crystal & symmetry & method & remark & result \\
\hline
weberite Pb$_{2}$Sb$_{2}$O$_{7}$ & Ima2 & ML-DFT (r2SCAN) & - & optical permittivity ε$_{opt}$ 4.92 \\
LiBa2AlO4 & R-3m & ML-DFT (r2SCAN) & - & static k value 18.9 \\
amorphous La34Zr29Al22Hf15 oxide & - & ML-r2SCAN+rVV10 & a learned potential made the glass & density (d) 5.97 g/cm3 \\
HgHfO$_{3}$ & R$\bar{3}$ & ML-r2SCANh & - & optical permittivity ε$_{opt}$ 4.70 \\